Estimated by a model fitted to DFT

I4/mmm MoSi2(110) on P63/mmc Co(0001) / ML-r²SCAN+rVV10 / interfacial work of separation 4.24 J m⁻²
cubic Pd3Sn(111)/hexagonal MoN(11-20) interface / ML-r²SCAN+rVV10 / interfacial work of separation 2.8 J m⁻²
cubic CaO(100)/half-Heusler LiZnN(110) interface / ML-r²SCAN+rVV10 / interfacial work of separation 1.41 J m⁻²
rock-salt CdO(100)/cubic Cs2PbCl6(100) interface / ML-r²SCAN+rVV10 / interfacial work of separation 0.2 J m⁻²
fcc Pd(100)/cubic LuPd(110) interface / ML-r²SCAN+rVV10 / interfacial work of separation 4.46 J m⁻²
tetragonal InGaP2(100) [zincblende (110)]/Ruddlesden-Popper Ca3Ti2O7(100) interface / ML-r²SCAN+rVV10 / interfacial work of separation 0.82 J m⁻²
trigonal IrGe4(10-10)/tetragonal SrS2(100) interface / ML-r²SCAN+rVV10 (remark: this method failed a lab check: work of separation) / interfacial work of separation 1.11 J m⁻²
rhombohedral CaCN2(01-12)/monoclinic SrNb2O6(010) interface / ML-r²SCAN+rVV10 / interfacial work of separation 0.8 J m⁻²
cubic YB6(111)/cubic SrHg(111) interface / ML-r²SCAN+rVV10 / interfacial work of separation 1.52 J m⁻²
γ′-Cu3Al(100)/face-centered cubic Ag(111) interface / ML-r²SCAN+rVV10 / interfacial work of separation 2.36 J m⁻²
tetragonal Nb4O5(100)/rhombohedral CsICl2(11-20) interface / ML-r²SCAN+rVV10 (remark: this method failed a lab check: work of separation) / interfacial work of separation 1.95 J m⁻²
L21 Co2MnAl(100)/tetragonal MnIr(112) interface / ML-r²SCAN+rVV10 / interfacial work of separation 4.23 J m⁻²